ML estimates for possibly hypothetical materials:

According to ML-r²SCAN+rVV10, Nb2GaC (0001) [P63/mmc]/Pd3P2S8 (0001) [P-3m1] (remark: this method failed a lab check) has a work of separation W_sep of 2.98 J/m^2.
At the ML-r2SCAN level, melt-quenched amorphous Hf0.74Ta0.1B0.16 (remark: a learned potential made the glass) shows a density ρ of 13.43 g/cm^3.
According to ML-r²SCAN+rVV10, tetragonal SnCdAsP (P4212, tetragonal) has a bulk elastic modulus of 60 GPa.
At the ML-r²SCAN+rVV10 level, glassy Ga0.22Ge0.37Sb0.05Te0.36 (remark: a learned potential made the glass) shows a density ρ of 5.44 g/cm^3.